# Properties predicted by machine learning for possibly hypothetical materials

triclinic LiPuO2(AsO4) (P-1, #2) was studied in ML-r2SCAN, where its magnetic moment per atom equals 0.198 Bohr magnetons per atom.
orthorhombic niobium monoxide (NbO) (Pmmn, #59) was studied in ML-r2SCAN, where its reflectivity (650 nm) equals 49.7 %.
Na2InNpSe4 (Cmcm) was studied in ML-r2SCAN, where its estimated lowest direct bandgap equals 0.68 eV.
monoclinic Li2TaO3 (C2/m, #12) (at a temperature of 300 K) was studied in ML-r2SCAN, where its lattice thermal conductivity including grain-boundary scattering (100 nm grains) equals 2.91 W m-1 K-1.
Within ML-r2SCAN+rVV10, MgSiN2(010) covered by Os(0001) is found to have an interface spacing of 1.95 Å.
Within ML-r2SCAN+U, Sr2NiF6 (P-3) is found to have a maximum integrated spin magnetization within an atomic sphere of 1.73 Bohr magnetons.
monoclinic NaLiPuS3 (P2_1/m, #11) was studied in ML-r2SCAN, where its averaged LO-phonon energy ELO equals 32.3 meV.
Within ML-r2SCAN, cubic Ra6Ta2N (Fm-3m, #225) is found to have an ε″ (interband, 5 eV) of 2.70.